Output of a DFT surrogate for known or invented materials:

We ran ML-r²SCAN+rVV10 on cubic TiRu(110) with a hexagonal TaB2(10-11) overlayer (remark: this method failed a lab check) and found that its work of separation is 4.36 J/m².
When Ag5 B10 Cu1 O18 in P2_1, No. 4 is calculated with ML-PBEsol, the formation energy is -1.81 eV/atom.
We ran an ML model of a learned potential on a-Al-Si-Ta-O (cation ratio Al:Si:Ta = 39:31:30) and found that its density is 4.05 g/cm³.
We ran ML-r2SCAN on P2 Si1 Sr1(021) surface in P2_12_12_1, No. 19 and found that its surface energy is 0.74 J/m2.
When (CH7N4)(N2SeO2F5) in P-1, No. 2 is calculated with ML-HSE06, the estimated band gap is 4.89 eV.
When a-Si0.307C0.432N0.261:H (12 at.% H, density 2.996 g/cm³) is calculated with ML-r2SCAN (remark: a learned potential made the glass), the static dielectric constant is 10.5.
When CoSi2 on GaN(000-1) is calculated with ML-r²SCAN with HSE06 band edges (remark: this method failed a lab check), the electron barrier is 0.04 eV.
When Y0.5Bi0.5ScO3/KTaO3 on SrSnO3(001) is calculated with an ML model of a dielectric-dependent hybrid + SOC (remark: this method failed a lab check), the electron barrier from the first layer into the second is -1.24 eV.